Surrogate-model predictions

Y3Al5O12, Mo interstitial [+2], garnet by ML-r2SCAN → migration barrier 1.15 eV
GaP (F-43m), -2 state of mobile interstitial S, zinc-blende by estimated r2SCAN → rate-limiting migration barrier 1.15 eV